A fitted model's guesses (not calculations):

C2H8Si2S2Zn2 (space group Pbca, #61) | ML-r2SCAN+rVV10 | hole DOS mass m_dh 3.70 mₑ
W4FeZn2 (space group P21/m, #11) | ML-DFT (r2SCAN) | absolute spin polarisation at the Fermi level 0.0 %
LiMnCl3 (space group Pm-3m) | ML-r2SCAN+U shifted to the HSE06 gap | predicted energy difference ΔE (absorption onset minus band gap) 0.350 eV
B6ZrO8(PO4)2 (space group C2, #5) | ML-DFT (r2SCAN) | compressional wave velocity 7.35 km/s
Ti3GeCN (space group P4/mmm, #123) | ML-DFT (r2SCAN) | C_abs/V of a small sphere in water (400–700 nm) 15.9 μm²/μm³
Sn2OS (space group Pmn21, #31) | ML-r2SCAN+rVV10 | Debye temperature from the mean phonon frequency 379 K
Ba2Bi2O5 (space group Pnma), at 300 K | ML-DFT (r2SCAN) | coherence contribution to lattice thermal conductivity in percent 15.3
Y3Mn2Pt (space group P4/mmm) | ML-DFT (r2SCAN) | universal elastic anisotropy (A_U) 0.154
La3Au3Bi4 (space group I-43d, #220), O-for-Bi substitution (O_Bi), at the allowed chemical potentials that minimize its formation energy | ML-r2SCAN+rVV10 with HSE06 band edges (remark: further charges may be stable) | formation energy at the VBM for charge state 0 3.50 eV
BaMg2TaNi (space group I4mm) | ML-DFT (r2SCAN) | interband contribution to ε_2 at 3 eV 11.5
Sc2Ir3Sn (space group P63/mmc) | ML-DFT (r2SCAN) | first (lowest) plasmon energy 15.4 eV
Gd2IrO5 (space group Pnma, #62) | ML-DFT (r2SCAN) | spacing of the two lowest CBs 0.03 eV